ML-r2SCAN+rVV10 with HSE06 band edges gives TaSb2(001) (C2/m) on Ba3P2O8(0001) (R-3m) (remark: this method failed a lab check) an n-SBH of 2.27 eV. ML-r2SCAN+rVV10 predicts that C17H13N3O (P-1) has an effective mass (holes) of 8.2 mₑ. ML-DFT-HSE06 predicts that NdZrScNiO6 (Pm) has a high-frequency dielectric constant of 4.37. ML-DFT-r2SCAN gives ordered Hf0.5Ti0.5O2 (I4_1md) a shear modulus of elasticity of 104 GPa. ML-r2SCAN+U+rVV10 gives a neutral Li vacancy in Li3H9F6P3O2V2 (P2221) (Li-rich) an E_form of 3.35 eV. ML-r2SCAN+rVV10 predicts that amorphous B52Ag34Al14 oxide (remark: a learned potential made the glass) has a modulus of elasticity in tension of 51.7 GPa. ML-DFT-r2SCAN predicts that MnAl6Zn4W6Au6 (Cmmm) has a bulk modulus K of 168 GPa. ML-DFT-r2SCAN gives GaSb(110) contacted by TaNi2 an interfacial energy γ of 0.83 J m-2.